Machine-learning estimates, not calculations

monoclinic HfO2, nearest-neighbour configuration of K at a site normally held by Hf and the Te_O substitutional defect
functional: ML-HSE06
binding energy, neutral complex from neutral partners: 4.27 eV

zinc-blende CdTe, complex of an arsenic atom occupying a tellurium site and an extra, interstitial carbon atom
functional: ML-HSE06
remark: shallow levels aren't counted
ε(+1/-1) referenced to the valence band edge: 0.99 eV

SiGe, ordered as zinc blende (the real alloy is random), C_i defect immediately neighbouring a single P atom replacing Ge
functional: ML-HSE06
binding energy for P_Ge(+1) + C_i(-2) → P_Ge–C_i(-1): 1.4 eV

HfZrO4 (space group Pc), complex of K on the Hf sublattice and an extra F atom between lattice sites at nearest-neighbour separation, an ordered alloy
functional: ML-predicted HSE06
remark: shallow levels aren't counted
0/-2 ionization level above the VBM: 1.28 eV

silicon, 1NN complex of one N atom in an interstitial position with Au on the Si sublattice
functional: ML-HSE06
pair binding energy (Au_Si(-1) + N_i(0) → Au_Si–N_i(-1)): 1.41 eV

α-quartz SiO2 (space group P3221), complex of Hf at a Si site and substitutional Li on the Si sublattice
functional: ML-predicted HSE06
remark: shallow levels aren't counted
transition level for 0/-1 relative to the VBM: 2.1 eV

β-Si3N4 (space group P63/m), first-neighbour pair formed by K on the Si sublattice and interstitial Li
functional: estimated HSE06
remark: shallow levels aren't counted
ε(+1/0) − E_V: 0.65 eV

HfSiO4 (space group I41/amd), F at an O site next to a N interstitial
functional: surrogate HSE06
remark: shallow levels aren't counted
charge transition level (0/-1) below the conduction band minimum: 3.21 eV

SiC (space group P63mc), Ta atom at an interstitial site in the +2 charge state, 4H
functional: ML-r2SCAN
long-range migration barrier: 2.15 eV

c-BN, Si on N's site next to Zr on B's site
functional: ML-predicted HSE06
remark: shallow levels aren't counted
transition level above valence band (+2/+1): 1.03 eV

bixbyite Y2O3, Mg on Y's site next to interstitial C
functional: ML-estimated HSE06
binding energy of the complex formed via Mg_Y(-1) + C_i(0) → Mg_Y–C_i(-1): 0.69 eV

InGaZnO4 (space group P2/m), complex of a Ca_Zn substitution and substitutional indium on the gallium sublattice, an ordered alloy
functional: surrogate HSE06
remark: shallow levels aren't counted
+1/0 thermodynamic level (from VBM): 0.11 eV

α-Al2O3, nearest-neighbour pair of a single Sn atom replacing Al and Ti on the Al sublattice
functional: estimated HSE06
remark: shallow levels aren't counted
location of ε(+1/0) above the valence band edge: 5.48 eV

quartz-type GeO2, complex formed by a calcium-on-germanium substitution and vanadium in an interstitial position
functional: estimated hybrid DFT (HSE06)
remark: shallow levels aren't counted
(0/1-) thermodynamic transition level below the conduction band edge: 1.3 eV

diamond, Mg at a site normally held by C paired with one Bi atom in place of a host C atom at nearest-neighbour distance
functional: estimated HSE06
energy released by the reaction Bi_C(+1) + Mg_C(-2) → Bi_C–Mg_C(-1): 4.34 eV

anatase TiO2, Al replacing a Ti atom next to Li on the Ti site
functional: surrogate HSE06
pair binding energy for a Fermi level at the conduction band's bottom: -0.15 eV

bixbyite In2O3, Ca_In substitution next to interstitial potassium
functional: surrogate HSE06
binding energy for Ca_In(-1) + K_i(+1) → Ca_In–K_i(0): 0.59 eV

β-Ga2O3, interstitial C next to interstitial O
functional: estimated HSE06
charge-neutral pair binding energy: 2.39 eV

wurtzite AlN, V_N-Na_i complex
functional: ML-HSE06
defect-pair binding energy for v_N(-2) + Na_i(+1) → v_N–Na_i(-1): 2.75 eV

bulk 2H-MoS2, H atom at an interstitial site beside Te in place of one S atom
functional: ML-predicted HSE06
remark: shallow levels aren't counted
ε(0/-1) above the valence band maximum: 1.1 eV

wurtzite GaN, complex of Zr replacing a Ga atom and an extra, interstitial Cu atom
functional: estimated HSE06
remark: shallow levels aren't counted
+2/0 thermodynamic level (from VBM): 2.5 eV

LiTaO3 (space group R3c), interstitially diffusing Ru in charge state 0, rhombohedral
functional: estimated r2SCAN
migration energy: 1.34 eV

CuAu-I ordered InGaAs2 (space group P-4m2), Fe_In-Sr_In complex, an ordered alloy
functional: ML-predicted HSE06
binding energy (positive if they attract) (Fermi level at the valence band's top): 0.23 eV

ZnTe (space group F-43m), migration of interstitial Mg, zinc-blende, charge +2
functional: ML-HSE06
migration barrier: 0.66 eV